# Approximate values from a learned model (not calculations)

When the junction between Zn₀.₅₆₂₅Mg₀.₄₃₇₅S₀.₅Se₀.₅ and ZnSe grown on Si(001) is calculated with ML-HSE06 + SOC (remark: this method failed a lab check), the hole barrier from the first layer into the second is -0.65 eV. We ran ML-HSE06 + SOC on the junction between Zn₀.₁₂₅Mg₀.₈₇₅S and Zn₀.₆₂₅Cd₀.₃₇₅S₀.₅₆₂₅Se₀.₄₃₇₅ grown on InP(001) (remark: this method failed a lab check) and found that its hole barrier from the first layer into the second is -1.05 eV. When the junction between In₀.₅₆₂₅Ga₀.₄₃₇₅As and AlAs grown on GaAs(001) is calculated with ML-HSE06 + SOC (remark: this method failed a lab check), the hole barrier from the first layer into the second is 0.77 eV. We ran ML-HSE06 + SOC on CdSe/In0.5Al0.5As0.5625Sb0.4375 on GaSb(001) (remark: this method failed a lab check) and found that its hole barrier from the first layer into the second is -0.97 eV. When the junction between In₀.₁₈₇₅Ga₀.₈₁₂₅As₀.₆₂₅Sb₀.₃₇₅ and In₀.₅Ga₀.₅As grown on InAs(001) is calculated with ML-HSE06 + SOC (remark: this method failed a lab check), the hole barrier from the first layer into the second is 0.26 eV. We ran ML-HSE06 + SOC on the junction between ZnS₀.₆₈₇₅Te₀.₃₁₂₅ and In₀.₆₂₅Al₀.₃₇₅P grown on GaAs(001) (remark: this method failed a lab check) and found that its hole barrier from the first layer into the second is 0.08 eV. We ran ML-HSE06 + SOC on the junction between In₀.₇₅Al₀.₂₅As₀.₉₃₇₅Sb₀.₀₆₂₅ and In₀.₀₆₂₅Al₀.₉₃₇₅As₀.₅₆₂₅Sb₀.₄₃₇₅ grown on InP(110) (remark: this method failed a lab check) and found that its hole barrier from the first layer into the second is 0.10 eV. We ran ML-HSE06 + SOC on the junction between GaAs₀.₅₆₂₅Sb₀.₄₃₇₅ and In₀.₅Ga₀.₅As grown on InP(110) (remark: this method failed a lab check) and found that its hole barrier from the first layer into the second is 0.36 eV. We ran ML-HSE06 + SOC on the junction between Al₀.₁₈₇₅Ga₀.₈₁₂₅Sb and In₀.₁₈₇₅Al₀.₃₇₅Ga₀.₄₃₇₅Sb grown on InAs(001) (remark: this method failed a lab check) and found that its hole barrier from the first layer into the second is 0.00 eV. We ran ML-HSE06 + SOC on the junction between GaN and Mg₀.₁₂₅Cd₀.₁₂₅Zn₀.₇₅O grown on GaN(101̄0) (remark: this method failed a lab check) and found that its hole barrier from the first layer into the second is -0.01 eV. When the junction between InAs₀.₉₃₇₅Sb₀.₀₆₂₅ and Al₀.₂₅Ga₀.₇₅Sb grown on In₀.₂₅Al₀.₇₅As₀.₂₅Sb₀.₇₅(001) is calculated with ML-HSE06 + SOC (remark: this method failed a lab check), the hole barrier from the first layer into the second is -0.40 eV. When the junction between GaAs₀.₂₅Sb₀.₇₅ and Al₀.₉₃₇₅Ga₀.₀₆₂₅As grown on GaAs(001) is calculated with ML-HSE06 + SOC (remark: this method failed a lab check), the hole barrier from the first layer into the second is 1.49 eV.